Approximate values from a learned model for real and hypothetical materials (not simulated directly)

formula & theory & remark & formation energy [eV/atom] \\
\hline
B$_{46}$N$_{37}$Si$_{17}$ glass (mass density 2.225 g cm⁻³) & ML-r2SCAN+rVV10 & a learned potential made the glass & -0.55 \\